Machine-learning estimates, not calculations

Task: estimate the surrogate r2SCAN+rVV10 result for a film of TaAs(101) [I4$_{1}$md] on Pt(110) [Fm-3m].
Answer: work of separation 4.05 J/m²

Task: estimate the surrogate r2SCAN+rVV10 result for CuAu(101) on PtSi(210) (MnP structure) (remark: this method has passed no lab check, and failed one on pairs that react).
Answer: work of separation 2.36 J/m²

Q: What does surrogate r2SCAN+rVV10 give for a film of Nb(110) [Im-3m] on PdTe$_{2}$(0001) [P-3m1]?
A: The work of separation is 2.5 J/m².

Q: What does surrogate r2SCAN+rVV10 give for a film of Pt$_{3}$Si(10-1) [C2/m] on Mo(100) [Im-3m]?
A: The work of separation is 4.78 J/m².

Task: estimate the surrogate r2SCAN+rVV10 result for Au(001)/Sn-terminated CaSnO$_{3}$(010) (orthorhombic perovskite type) (remark: this method failed a lab check: a work of adhesion's change between two substrates).
Answer: work of separation 1.17 J/m²

Q: What does surrogate r2SCAN+rVV10 give for R-3m KTbS2(0001) on P63/mmc InSe(0001)?
A: The work of separation is 0.23 J/m².

Q: What does surrogate r2SCAN+rVV10 give for Fm-3m LaSe(100) on R-3 Ba2BiSbO6(01-12) (remark: this method failed a lab check: work of separation)?
A: The work of separation is 1.09 J/m².

Task: estimate the surrogate r2SCAN+rVV10 result for a film of TiRe(100) [Pm-3m] on MnO$_{2}$(100) [P4$_{2}$/mnm] (remark: this method failed a lab check: work of separation).
Answer: work of separation 4.42 J/m²

Task: estimate the surrogate r2SCAN+rVV10 result for a film of La(100) [Fm-3m] on PrOCl(001) [P4/nmm] (remark: this method failed a lab check: work of separation).
Answer: work of separation 0.67 J/m²

Task: estimate the surrogate r2SCAN+rVV10 result for a film of RuO$_{2}$(101) [P4$_{2}$/mnm] on Mg$_{2}$PN$_{3}$(100) [Cmc2$_{1}$] (remark: this method failed a lab check: work of separation).
Answer: work of separation 2.47 J/m²

Task: estimate the surrogate r2SCAN+rVV10 result for a film of ThSe(100) [Fm-3m] on YPd$_{3}$(111) [Pm-3m].
Answer: work of separation 2.08 J/m²

Task: estimate the surrogate r2SCAN+rVV10 result for a film of CoSi$_{2}$(110) [Fm-3m] on PbSe(110) [Fm-3m] (remark: this method failed a lab check: work of separation).
Answer: work of separation 1.22 J/m²

Task: estimate the surrogate r2SCAN+rVV10 result for a film of Co$_{2}$MnSi(111) [Fm-3m] on NdB$_{6}$(111) [Pm-3m].
Answer: work of separation 3.07 J/m²

Q: What does surrogate r2SCAN+rVV10 give for a film of Co$_{2}$FeAl(111) [Fm-3m] on TiSi$_{2}$(010) [Cmcm]?
A: The work of separation is 4.72 J/m².

Q: What does surrogate r2SCAN+rVV10 give for W(110)/Mo-terminated SrMoO$_{3}$(001) (cubic perovskite type) (remark: this method has passed no lab check, and failed one on pairs that react)?
A: The work of separation is 3.18 J/m².

Q: What does surrogate r2SCAN+rVV10 give for a film of Cu$_{15}$Si$_{4}$(100) [I-43d] on ScAuSn(100) [F-43m] (remark: this method failed a lab check: work of separation)?
A: The work of separation is 2.22 J/m².